formula  space group  theory  real part ε$_1$ of the complex permittivity for 633 nm light
Ir5Ru3Rh7Au3  Cmcm  ML-DFT-r2SCAN  -29